# Neural-network predictions for real and hypothetical materials (not simulated directly)

## rhombohedral C₃Hg₂Zr₅ (space group R3̄m)
ML-r2SCAN results
predicted energy gap: 0.00 eV

## Nb2Ag2PdPtO8 (space group P-1), (001) surface, from the bulk band edges
ML-r2SCAN results
IP: 5.23 eV

## monoclinic Cr₃RbS₅ (space group C2/m), at 300 K
ML-r2SCAN+rVV10 results
lattice thermal conductivity κ_l in the absence of isotopic disorder: 6.9 W/m-K

## triclinic PSb₃Si₂Zn₂ (space group P1̄)
ML-r2SCAN+rVV10 results
predicted energy gap: 0.60 eV

## Pnnm OsP2(010) on I41/a SrWO4(001)
ML-r2SCAN+rVV10 with HSE06 band edges results
valence band offset E_v(OsP₂) − E_v(SrWO₄): 3.10 eV

## GaAs/GaAsP (P content 43.75%) heterojunction, pseudomorphic on InP(001)
ML-HSE06+SOC results
remark: this method failed a lab check
conduction band offset E_c(GaAs₀.₅₆₂₅P₀.₄₃₇₅) − E_c(GaAs): 0.22 eV

## orthorhombic CaSc₅Zn₆ (space group Immm)
ML-r2SCAN results
predicted energy gap: 0.00 eV

## FeCo (110) (Pm3̄m) on top of CdTe (110) (F4̄3m)
ML-r2SCAN+rVV10 with HSE06 band edges results
remark: this method failed a lab check
n-type SBH: -0.14 eV